Machine-learning estimates, not calculations

At the ML-estimated HSE06 level, Se on O's site next to interstitial H in wurtzite BeO (P63mc) (remark: shallow levels aren't counted) shows a charge-state transition level (3+/2+) referenced to the VBM of 0.39 eV.
According to ML-estimated r2SCAN, vacancy-assisted diffusion of substitutional nitrogen on oxygen sites in wurtzite zinc oxide (singly negative) has a migration barrier of 2.69 eV.